# Machine-learning estimates for known or invented materials (not simulated directly)

ML-HSE06 hybrid DFT run on LaNd4U2CoS13 (Pnma) (remark: 4f levels left out) finished: estimated band gap = 1.35 eV
ML-HSE06 hybrid DFT run on Mg2NbZnNi2O8 (R3m) finished: estimated band gap = 0.27 eV
ML-G0W0 with spin-orbit coupling run on BeZn3S4 (I-42m) finished: estimated band gap = 4.47 eV
ML-HSE06 hybrid DFT run on V16Mg4Cu3CaO48 (C2) finished: estimated band gap = 3.43 eV
ML-HSE06 hybrid DFT run on NaPbTiCl6 (Pbca) finished: estimated band gap = 2.73 eV
ML-HSE06 hybrid DFT run on TiY2BaO6 (R3) finished: estimated band gap = 5.03 eV
ML-HSE06 hybrid DFT run on Sr2Ag3InBi4 (P-4m2) finished: estimated band gap = 0.00 eV
ML-HSE06 hybrid DFT run on BiScO4 (I41md) finished: estimated band gap = 1.53 eV
ML-HSE06 hybrid DFT run on AgCs4IBr2 (P2/m) finished: estimated band gap = 2.78 eV
ML-HSEsol run on Fe7In24BiN32 (P1) finished: estimated band gap = 0.78 eV
ML-HSE06 hybrid DFT run on BaLiNaGeSe4 (I-4) finished: estimated band gap = 2.53 eV
ML-HSE06 hybrid DFT run on Na2InHP2O8 (P21) finished: estimated band gap = 5.85 eV
ML-HSE06 hybrid DFT run on Na9CrSi6O18 (Pc) finished: estimated band gap = 4.76 eV
ML-HSE06 hybrid DFT run on C12B22Cl2CoN2O12 (P-1) finished: estimated band gap = 1.54 eV
ML-HSE06 hybrid DFT run on NaLi2Ni2O4 (C2/m) finished: estimated band gap = 2.09 eV
ML-HSE06 hybrid DFT run on BiAu2SrP (P21/m) finished: estimated band gap = 0.00 eV
ML-HSE06 hybrid DFT run on Ti2SiN4 (Pbam) finished: estimated band gap = 0.24 eV
ML-DD-r2SCANH with spin-orbit coupling run on TiSnF6 (P1) finished: estimated band gap = 6.24 eV
ML-HSEsol run on Bi3HfGe5BO18 (P1) finished: estimated band gap = 4.62 eV
ML-HSE06 hybrid DFT run on NbTiAgO5 (P21/c) finished: estimated band gap = 3.45 eV
ML-HSE06 hybrid DFT run on BeBiO2Br (I4mm) finished: estimated band gap = 3.58 eV
ML-HSE06 hybrid DFT run on YNpLi2Se4 (P2/m) finished: estimated band gap = 1.35 eV
ML-DD-r2SCANH with spin-orbit coupling run on FeTlBr2 (R-3m) finished: estimated band gap = 2.29 eV
ML-HSE06 hybrid DFT run on Ta3La3As8 (P21/c) finished: estimated band gap = 0.00 eV
ML-G0W0 with spin-orbit coupling run on C8H32N4O16P4 (P-1) finished: estimated band gap = 9.42 eV
ML-HSE06 hybrid DFT run on Sc3PSe2 (C2/m) finished: estimated band gap = 0.00 eV
ML-HSE06 hybrid DFT run on In6Sr2RaO12 (P-6) finished: estimated band gap = 3.45 eV
ML-HSE06 hybrid DFT run on Sn4LaTe2 (P-3m1) finished: estimated band gap = 0.00 eV
ML-HSE06 hybrid DFT run on In2LuGdI4O4 (P-1) finished: estimated band gap = 2.75 eV
ML-HSE06 hybrid DFT run on Hf4Pd3BaO12 (P21) finished: estimated band gap = 2.64 eV
ML-HSE06 hybrid DFT run on ScBa5Se6 (Cm) finished: estimated band gap = 0.09 eV
ML-HSE06 hybrid DFT run on Cu2BiSiTe2 (P21) finished: estimated band gap = 0.21 eV